Neural-network predictions for possibly hypothetical materials

According to ML-r²SCAN, the (100) surface of BaYAgS3 (Cmcm) (from the bulk band edges) has an ionization energy of 4.62 eV.

According to ML-r²SCAN, the (010) surface of Cs4Si2SnGe6 (Cc) (from the bulk band edges) has an ionization energy of 3.10 eV.

According to ML-HSE06, the (10-10) surface of BaF2 (P-62m) (from the bulk band edges) has an ionization energy of 8.21 eV.

According to ML-r2SCAN+rVV10, the (1 1 1) surface of NiBi2S4 (Cmcm) (from the bulk band edges) has an ionization energy of 5.14 eV.

At the ML-HSE06 level, the (103) surface of SnPr2MnO5 (I4/mcm) (from the bulk band edges) (remark: 4f levels left out) shows an ionization energy of 4.33 eV.

At the ML-r²SCAN level, the (111) surface of Ca2ZrO4 (Fd-3m) (from the bulk band edges) shows an ionization energy of 3.55 eV.

At the ML-r²SCAN level, the (10-11) surface of Ca3O2S (P-3m1) (from the bulk band edges) shows an ionization energy of 4.21 eV.

At the ML-HSE06 level, the (1 0 3) surface of BaHgSnS4 (Pnn2) (from the bulk band edges) shows an ionization energy of 6.47 eV.

According to ML-r2SCAN+U, the (1 1 0) surface of Be4MnO5 (Cmc21) (from the bulk band edges) has an ionization energy of 5.06 eV.

According to ML-r²SCAN, the (01-15) surface of Sr4Nd2Sc2Br2O17 (R-3m) (from the bulk band edges) (remark: 4f levels left out) has an ionization energy of 5.66 eV.

At the ML-HSE06 level, the (1 0 0) surface of Zn3Cd3NiHgTe8 (P-43m) (from the bulk band edges) shows an ionization energy of 5.36 eV.

At the ML-HSE06 level, the (0 1 0) surface of BaSnO3 (C2221) (from the bulk band edges) shows an ionization energy of 5.62 eV.